IrTeCl (C2/m)
functional: ML-r²SCAN + SOC
spin-splitting strength α in the conduction band: 0.0000 eV Å

Rb$_{3}$SeF$_{7}$ (P4/mbm)
functional: ML-r²SCAN + SOC
spin-splitting strength α in the conduction band: 0.0000 eV Å

AgMoNbO6 (P21)
functional: ML-r²SCAN + SOC
spin-splitting strength α in the conduction band: 0.1301 eV Å

Tl(NH3)(NH2)F2 (P21/c)
functional: ML-r²SCAN + SOC
spin-splitting strength α in the conduction band: 0.0000 eV Å

PaRbN$_{2}$ (I4$_{1}$/amd)
functional: ML-r²SCAN + SOC
spin-splitting strength α in the conduction band: 0.0000 eV Å

In$_{2}$YN$_{3}$ (P-3m1)
functional: ML-r²SCAN + SOC
spin-splitting strength α in the conduction band: 0.0000 eV Å

Cs2Rb2Cu2BiAs (P1)
functional: ML-r²SCAN + SOC
spin-splitting strength α in the conduction band: 0.1494 eV Å

ZrMgNa$_{2}$O$_{4}$ (P2/m)
functional: ML-r²SCAN + SOC
spin-splitting strength α in the conduction band: 0.0000 eV Å

TlHPO$_{3}$ (P2$_{1}$/c)
functional: ML-r²SCAN + SOC
spin-splitting strength α in the conduction band: 0.0000 eV Å

Tl$_{2}$NbK$_{3}$H$_{2}$Br$_{3}$F$_{5}$ (P-1)
functional: ML-r²SCAN + SOC
spin-splitting strength α in the conduction band: 0.0000 eV Å

KAsP$_{2}$S$_{6}$ (P2$_{1}$)
functional: ML-r²SCAN + SOC
spin-splitting strength α in the conduction band: 0.1194 eV Å

SrZnS$_{2}$O$_{8}$ (R-3)
functional: ML-r²SCAN + SOC
spin-splitting strength α in the conduction band: 0.0000 eV Å

NiCdNa$_{2}$H$_{8}$ (P-3m1)
functional: ML-r²SCAN + SOC
spin-splitting strength α in the conduction band: 0.0000 eV Å

MoCd$_{24}$Hg$_{7}$Te$_{32}$ (P-42m)
functional: ML-r²SCAN + SOC
spin-splitting strength α in the conduction band: 0.1820 eV Å

calcium indate (CaIn$_{2}$O$_{4}$) (C2/m)
functional: ML-r²SCAN + SOC
spin-splitting strength α in the conduction band: 0.0000 eV Å

VTiCl$_{4}$ (P2/c)
functional: ML-r²SCAN + SOC
spin-splitting strength α in the conduction band: 0.0000 eV Å

AgAuBr$_{4}$ (P-43m)
functional: ML-r²SCAN + SOC
spin-splitting strength α in the conduction band: 0.0816 eV Å

antifluorite lithium polonide
functional: ML-r²SCAN + SOC
spin-splitting strength α in the conduction band: 0.0000 eV Å

K₂RbSbF₆ (Pm)
functional: ML-r²SCAN + SOC
spin-splitting strength α in the conduction band: 0.1357 eV Å

ZrSrBaSe$_{4}$ (I4/mmm)
functional: ML-r²SCAN + SOC
spin-splitting strength α in the conduction band: 0.0000 eV Å

Ba3Ho2O6 (I4/mmm)
functional: ML-r²SCAN + SOC
spin-splitting strength α in the conduction band: 0.0000 eV Å

bismuth(III) phosphate (BiPO$_{4}$) (I4$_{1}$/a)
functional: ML-r²SCAN + SOC
spin-splitting strength α in the conduction band: 0.0000 eV Å

PtHgTeO$_{6}$ (P-31c)
functional: ML-r²SCAN + SOC
spin-splitting strength α in the conduction band: 0.0000 eV Å

C$_{6}$H$_{6}$ZnCl$_{2}$N$_{4}$ (P2$_{1}$/c)
functional: ML-r²SCAN + SOC
spin-splitting strength α in the conduction band: 0.0000 eV Å